Estimated by a model fitted to DFT

Task: estimate the estimated r2SCAN+rVV10 result for Fd-3m SrPd2(111) on R-3m Cs2O(0001) (remark: this method failed a lab check: work of separation).
Answer: work of separation 0.3 J/m²

Task: estimate the estimated r2SCAN+rVV10 result for P-3m1 Sb2Te(0001) on P-3m1 Li2CeN2(0001) (remark: this method failed a lab check: work of separation).
Answer: work of separation 0.5 J/m²

Task: estimate the estimated r2SCAN+rVV10 result for Pm-3n Mo3Ga(110) on top of Pm-3m NiAl(111).
Answer: work of separation 4.5 J/m²

Task: estimate the estimated r2SCAN+rVV10 result for Pnma GdAlO3(100) on top of R3c BiAlO3(11-20).
Answer: work of separation 3.3 J/m²

Task: estimate the estimated r2SCAN+rVV10 result for Pnnm PtGe2(110) on top of Pm-3m Ti3AlC(100).
Answer: work of separation 2.6 J/m²

Q: What does estimated r2SCAN+rVV10 give for P-6m2 WN(0001) on top of Pbam Y4C5(010)?
A: The work of separation is 4.1 J/m².

Q: What does estimated r2SCAN+rVV10 give for Pm-3m NbIr3(111) on P63/mmc Hf3Al3C5(0001)?
A: The work of separation is 4.5 J/m².

Task: estimate the estimated r2SCAN+rVV10 result for Pm-3m Ti3AlN(110) on R-3m B(11-20) (remark: this method failed a lab check: work of separation).
Answer: work of separation 4.7 J/m²